These calculated values have been blurred a little, so none is exact.

For a system consisting of the Ca_Y–V_Y complex in cubic Y2O3 (remark: Ca_Y–v_Y(+2) can rearrange into a lower defect; the host may rearrange around Ca_Y–v_Y(+2); the host may rearrange around Ca_Y–v_Y(+1)), the approximate HSE (2+/+) defect level below the bottom of the conduction band is 5.7 eV.
The predicted conduction-band offset ΔEc (barrier for electrons) for amorphous Ta0.8Sr0.2O2.2 on GaN (remark: a learned potential made the glass; this method failed a lab check: barrier for electrons), using approximate r²SCAN with hybrid band edges, is about 1.7 eV.
In the approximate r²SCAN description of the Mg_Sc–N_O complex in cubic Sc2O3, the pairing energy for Mg_Sc⁻ + N_O⁻ → (Mg_Sc–N_O)²⁻ (energy cost of separating the pair) is about -0.5 eV.
Turning to substitutional Se on Si site 2 (2 Ge and 2 Si neighbours) in plane 2 of the a-Ti0.50(Si,Ge)0.50/Si0.5Ge0.5 contact (wide sample 7), the approximate r²SCAN (VASP, relaxed) bulk-to-site segregation energy amounts to -1.5 eV.
For reference, the approximate PBE0 (+/0) defect level above the top of the valence band for F on O's site next to Lu on Hf's site in monoclinic HfO2 (P21/c) is 0.4 eV.
For the MoSi2(110)/1L GaSe contact, the approximate r²SCAN+rVV10 rigid work of separation is 0.56 J/m².
The entry for BiOCl/HfNCl bilayer (remark: this method failed a lab check: barrier for holes) records the approximate r²SCAN+rVV10 with HSE06 band edges Ev(HfNCl) - Ev(BiOCl) as 0.8 eV.
The table lists the approximate r²SCAN solute-vacancy binding energy (positive = attractive) for Cu migration by the vacancy mechanism in Ti (P63/mmc, hcp, on Ti's site, paired with a vacancy of Ti) as 0.03 eV.
With approximate r²SCAN, the ΔE_seg (GaAs bulk → interface) for Sc replacing Al or Ga at the interface of Al0.5Ga0.5As grown on GaAs(001) (0.78×10¹⁴ per cm²) is -0.18 eV.
